Rough figures, taken from calculations and perturbed at random

- wurtzite aluminium nitride (P6_3mc), C dopant on a N site adjacent to a Zr dopant on an Al site: approximate hybrid DFT (HSE06) (remark: C_N–Zr_Al(+4) may not be converged) (4+/3+) thermodynamic transition level above the valence band edge -0.59 eV
- HfO2 (Pca21), Ti on Hf's site next to a vacancy of Hf: approximate hybrid DFT (HSE06) (remark: Ti_Hf–v_Hf(+2) can rearrange into a lower defect; the host may rearrange around Ti_Hf–v_Hf(+2); the host may rearrange around Ti_Hf–v_Hf(0); Ti_Hf–v_Hf can rearrange into a lower defect) (2+/0) thermodynamic transition level above the valence band edge -0.11 eV
- alpha-aluminium oxide, Ge dopant on an Al site adjacent to a Ge dopant on an Al site: approximate hybrid DFT (HSE06) (2+/0) thermodynamic transition level above the valence band edge 5.09 eV
- 4H-SiC (P63mc), B on Si's site next to Cl on C's site: approximate hybrid DFT (HSE06) E_bind ((B_{Si}–Cl_{C})⁰ formed from B_{Si}⁻ + Cl_{C}⁺, positive if bound) 2.39 eV
- quartz (silicon dioxide) (P3_221), Al dopant on a Si site adjacent to a Ga dopant on a Si site: approximate hybrid DFT (HSE06) (0/−) thermodynamic transition level above the valence band edge 1.61 eV
- wurtzite gallium(III) nitride, Cd dopant on a Ga site adjacent to interstitial F: approximate hybrid DFT (HSE06) (remark: Cd_Ga–F_i can rearrange into a lower defect; F_i can rearrange into a lower defect) E_bind ((Cd_{Ga}–F_{i})⁻ formed from Cd_{Ga}⁻ + F_{i}⁰, positive if bound) 0.29 eV
- zinc-blende ZnSe (F-43m), vacancy of Zn next to a vacancy of Zn: approximate hybrid DFT (HSE06) (remark: v_Zn–v_Zn(0) can rearrange into a lower defect; the host may rearrange around v_Zn–v_Zn(0); v_Zn–v_Zn can rearrange into a lower defect) (0/2−) thermodynamic transition level above the valence band edge 0.47 eV